Estimated by a model fitted to DFT

With estimated r²SCAN+rVV10, we obtain for I4/mmm ZrH2(112) on Im-3m Li(110) a work of separation of 1.6 J/m².
With estimated r²SCAN+rVV10, we obtain for CoSi₂(110) on a VRh₃(111) substrate a work of separation of 4.6 J/m².
Calculations on SiO₂(110) [I4̄2d] on a polar orthorhombic ZrO₂(100) substrate with estimated r²SCAN+rVV10 yield a work of separation of 3.1 J/m².
Calculations on I4/mmm Pt2Si(112) on Im-3m Na(110) with estimated r²SCAN+rVV10 yield a work of separation of 2 J/m².
With estimated r²SCAN+rVV10, we obtain for CaPtF₆(011̄2) on a HgCdTe₂(100) [zincblende (110)] substrate a work of separation of 0.4 J/m².
With estimated r²SCAN+rVV10, we obtain for La(001) on Li2CO3(001) (zabuyelite structure) (remark: this method failed a lab check: a work of adhesion's change between two substrates) a work of separation of 0.4 J/m².
Calculations on PtCoO₂(011̄2) on a CoSn₂(100) substrate with estimated r²SCAN+rVV10 yield a work of separation of 1.7 J/m².
Calculations on cubic TaN(100) on a NiSb₂(101) substrate with estimated r²SCAN+rVV10 yield a work of separation of 1.7 J/m².
With estimated r²SCAN+rVV10, we obtain for P63/mmc MnSb(10-10) on Pm-3m YAg(100) a work of separation of 2.3 J/m².
Calculations on Al₃Sc(111) in contact with rutile-structured SnO₂(101) with estimated r²SCAN+rVV10 (remark: this method failed a lab check: a work of adhesion's change between two substrates) yield a work of separation of 3.7 J/m².
With estimated r²SCAN+rVV10, we obtain for Pm-3m NbO(100) on Pm-3m TbZn(110) a work of separation of 2.8 J/m².
With estimated r²SCAN+rVV10, we obtain for NdGa₂(0001) on a Si(111) substrate (remark: this method failed a lab check: work of separation) a work of separation of 2.8 J/m².
With estimated r²SCAN+rVV10, we obtain for NiAl(110) in contact with rutile-structured OsO₂(110) (remark: this method has passed no lab check, and failed one on pairs that react) a work of separation of 2.5 J/m².
Calculations on Cr(110) on a Lu₂Ti₂O₇(110) substrate with estimated r²SCAN+rVV10 (remark: this method failed a lab check: work of separation) yield a work of separation of 1.5 J/m².
With estimated r²SCAN+rVV10, we obtain for P63/mmc TiSe(10-10) on Pnma SrIn2O4(001) (remark: this method failed a lab check: work of separation) a work of separation of 1.1 J/m².
With estimated r²SCAN+rVV10, we obtain for Cu₃Ge(001) on a ScGe(111) substrate a work of separation of 2 J/m².
With estimated r²SCAN+rVV10, we obtain for R-3m Bi2Te3(0001) on P-3m1 BaMg2P2(0001) a work of separation of 0.5 J/m².
With estimated r²SCAN+rVV10, we obtain for ScB₁₂(111) on a BaI₂(001) substrate (remark: this method failed a lab check: work of separation) a work of separation of 0.6 J/m².
Calculations on I4mm BaSrTi2O6(110) [perovskite (100)] on Cmc21 Rb2Se3(010) with estimated r²SCAN+rVV10 yield a work of separation of 0.8 J/m².
Calculations on ZrS(001) on a Sc₂O₂S(0001) substrate with estimated r²SCAN+rVV10 (remark: this method failed a lab check: work of separation) yield a work of separation of 0.5 J/m².
With estimated r²SCAN+rVV10, we obtain for Ca(100) on a Nb(100) substrate a work of separation of 1.7 J/m².
With estimated r²SCAN+rVV10, we obtain for Li₃NbO₄(100) on an orthorhombic SrZrO₃(010) substrate a work of separation of 1.8 J/m².
With estimated r²SCAN+rVV10, we obtain for WP₂(010) on a Pd(110) substrate a work of separation of 3.4 J/m².
With estimated r²SCAN+rVV10, we obtain for Tm(101̄0) on a Ru₂Si(010) substrate a work of separation of 4 J/m².
With estimated r²SCAN+rVV10, we obtain for CoGe(110) on an Ag(110) substrate a work of separation of 2.2 J/m².
Calculations on cubic TaN(100) on a cubic GeTe(110) substrate with estimated r²SCAN+rVV10 (remark: this method failed a lab check: work of separation) yield a work of separation of 1.3 J/m².
With estimated r²SCAN+rVV10, we obtain for Pd₃Sn(100) on a hexagonal YSi₂(101̄0) substrate a work of separation of 4.7 J/m².
With estimated r²SCAN+rVV10, we obtain for P63/mmc VP(10-10) on Pm-3m HfRu(110) a work of separation of 3.5 J/m².
Calculations on P63mc MoN(10-10) on P-4m2 AlGaAs2(001) [zincblende (100)] with estimated r²SCAN+rVV10 (remark: this method failed a lab check: work of separation) yield a work of separation of 1.4 J/m².
Calculations on Li(111) on a NbRuSb(110) substrate with estimated r²SCAN+rVV10 (remark: this method failed a lab check: work of separation) yield a work of separation of 2 J/m².
Calculations on R-3m Bi3Se4(0001) on P212121 BaSiO3(001) with estimated r²SCAN+rVV10 (remark: this method failed a lab check: work of separation) yield a work of separation of 0.2 J/m².
Calculations on Be(0001) in contact with Ti-terminated 211 MAX-structured Ti₂AlN(0001) with estimated r²SCAN+rVV10 (remark: this method has passed no lab check, and failed one on pairs that react) yield a work of separation of 4.6 J/m².